Machine-learning estimates, not calculations

Task: estimate the surrogate r²SCAN+rVV10 result for Pm-3m TiIr3(110) on Fdd2 Sr3P4(010) (remark: this method failed a lab check: work of separation).
Answer: ideal work of separation (W_sep) 3.23 J/m²

Task: estimate the surrogate r²SCAN+rVV10 result for the Mo2GaC (0001)/Co2Al9 (011) interface.
Answer: ideal work of separation (W_sep) 4.32 J/m²

Q: What does surrogate r²SCAN+rVV10 give for the Mo2C (111)/Rh (001) interface (remark: this method has passed no lab check, and failed one on pairs that react)?
A: The separation work is 4.53 J/m².

Task: estimate the surrogate r²SCAN+rVV10 result for the Ta2C (01-11)/Ti2N (210) interface.
Answer: ideal work of separation (W_sep) 5.14 J/m²

Q: What does surrogate r²SCAN+rVV10 give for the LaRh2 (100)/BeSe (100) interface (remark: this method failed a lab check: work of separation)?
A: The ideal work of separation (W_sep) is 2.29 J/m².

Task: estimate the surrogate r²SCAN+rVV10 result for the LuIr2 (100)/LaAsTe (001) interface (remark: this method failed a lab check: work of separation).
Answer: ideal work of separation (W_sep) 1.98 J/m²

Q: What does surrogate r²SCAN+rVV10 give for the BeS (111)B/ZnGa2O4 (111) interface?
A: The ideal work of separation (W_sep) is 3.22 J/m².

Q: What does surrogate r²SCAN+rVV10 give for the Nb4AlC3 (0001)/V3B2 (201) interface?
A: The ideal work of separation (W_sep) is 5.11 J/m².

Q: What does surrogate r²SCAN+rVV10 give for the Sr2Nb5O9 (001)/Co2MnSi (110) interface?
A: The ideal work of separation (W_sep) is 1.73 J/m².

Task: estimate the surrogate r²SCAN+rVV10 result for the Ta3N5 (110)/La (111) interface (remark: this method failed its lab check).
Answer: separation work 2.22 J/m²

Q: What does surrogate r²SCAN+rVV10 give for Pt(001) on In2O3(01−12) (corundum structure) (remark: this method failed a lab check: a work of adhesion's change between two substrates)?
A: The separation work is 2.15 J/m².

Task: estimate the surrogate r²SCAN+rVV10 result for P63/mmc Lu(0001) on Fm-3m MgS(100) (remark: this method failed a lab check: work of separation).
Answer: ideal work of separation (W_sep) 1.42 J/m²

Q: What does surrogate r²SCAN+rVV10 give for I4/mmm Ba2ZrS4(001) on Aea2 Si2CN4(100)?
A: The ideal work of separation (W_sep) is 0.71 J/m².

Q: What does surrogate r²SCAN+rVV10 give for the Ta2B (001)/TiN (100) interface?
A: The ideal work of separation (W_sep) is 3.87 J/m².

Task: estimate the surrogate r²SCAN+rVV10 result for P-3m1 HfTe2(0001) on Fm-3m Rh(100).
Answer: ideal work of separation (W_sep) 1.68 J/m²

Q: What does surrogate r²SCAN+rVV10 give for the Cu (110)/LiBr (100) interface (remark: this method failed a lab check: work of separation)?
A: The ideal work of separation (W_sep) is 0.51 J/m².

Q: What does surrogate r²SCAN+rVV10 give for the MoB (001)/YNiBi (110) interface (remark: this method failed a lab check: work of separation)?
A: The ideal work of separation (W_sep) is 2.68 J/m².

Q: What does surrogate r²SCAN+rVV10 give for the O-ended PdCoO2 (0001)/Au (001) interface (remark: this method has passed no lab check, and failed one on pairs that react)?
A: The separation work is 1.95 J/m².

Q: What does surrogate r²SCAN+rVV10 give for Pt3Sn(111) on C-ended WC(0001) (tungsten carbide structure) (remark: this method has passed no lab check, and failed one on pairs that react)?
A: The separation work is 4.14 J/m².

Task: estimate the surrogate r²SCAN+rVV10 result for the Ti3AlC (110)/AgAlO2 (10-10) interface (remark: this method failed a lab check: work of separation).
Answer: ideal work of separation (W_sep) 3.49 J/m²

Q: What does surrogate r²SCAN+rVV10 give for the FePt (101)/RbDyO2 (0001) interface (remark: this method failed a lab check: work of separation)?
A: The ideal work of separation (W_sep) is 0.41 J/m².